Surrogate-model predictions

Formula & Functional & Remark & Work of separation [J/m²] \\
\hline
Cr₃C₂ (001) [Pnma] grown on ScPt₃ (111) [Pm3̄m] & surrogate r²SCAN+rVV10 & - & 4 \\
Pm-3m Ti3InN(100) on P63/mmc VP(10-10) & surrogate r²SCAN+rVV10 & - & 3.06 \\
Mo₂N (001) [I4₁/amd] grown on BaAg₂ (112) [Imma] & surrogate r²SCAN+rVV10 & - & 1.96 \\
VB (010) [Cmcm] grown on Cu₃Au (100) [Pm3̄m] & surrogate r²SCAN+rVV10 & - & 4.16 \\
ZrIr₃ (100) [Pm3̄m] grown on Sn (110) [I4₁/amd] & surrogate r²SCAN+rVV10 & - & 3.97 \\
Fm-3m TbAs(100) on I-42d AgAlSe2(110) & surrogate r²SCAN+rVV10 & this method failed a lab check: work of separation & 0.72 \\
VRh₃ (110) [Pm3̄m] grown on CuBSe₂ (101) [I4̄2d] & surrogate r²SCAN+rVV10 & this method failed a lab check: work of separation & 2.7 \\
VC (110)–Sc (0001) interface & surrogate r²SCAN+rVV10 & this method has passed no lab check, and failed one on pairs that react & 5.29 \\
B-ended YB₂ (0001)–RuAl (110) interface & surrogate r²SCAN+rVV10 & this method has passed no lab check, and failed one on pairs that react & 5.54 \\
Nb₃Ge (100) [Pm3̄n] grown on CoGe (001) [C2/m] & surrogate r²SCAN+rVV10 & - & 4.53 \\
I4/m Nb21S8(100) on Pnma BaH2(001) & surrogate r²SCAN+rVV10 & this method failed a lab check: work of separation & 1.43 \\
Co (101̄0) [P6₃/mmc] grown on BaAg₂ (011) [Imma] & surrogate r²SCAN+rVV10 & - & 1.99 \\
Pnma CoB(001) on R-3m MgAl2Se4(0001) & surrogate r²SCAN+rVV10 & this method failed a lab check: work of separation & 0.53 \\
NaHoS₂ (0001) [R3̄m] grown on KPrTe₂ (0001) [R3̄m] & surrogate r²SCAN+rVV10 & - & 0.81 \\
I4/mmm MoSi2(001) on P4/nmm LaOCl(001) & surrogate r²SCAN+rVV10 & this method failed a lab check: work of separation & 0.35 \\
TbNiSb (110) [F4̄3m] grown on LaCuOSe (100) [P4/nmm] & surrogate r²SCAN+rVV10 & - & 1.28 \\